Machine-learning estimates, not calculations

* HfZrO4 (Pc), Al_Zr-V_Zr complex, an ordered alloy: estimated HSE06 binding energy of the -5 complex 0.06 eV
* monoclinic HfO2 (P21/c), Re_Hf substitution paired with a S_O substitution: surrogate HSE06 defect-pair binding energy for Re_Hf(-2) + S_O(0) → Re_Hf–S_O(-2) 1.28 eV
* 4H-SiC (P63mc), Be on Si's site next to interstitial N: ML-predicted HSE06 binding energy (positive if they attract) (Fermi level at mid-gap) 1.96 eV
* wurtzite GaN (P63mc), Sb_Ga-Li_i complex: surrogate HSE06 binding energy (positive if they attract) (Fermi level at the valence band's top) -0.96 eV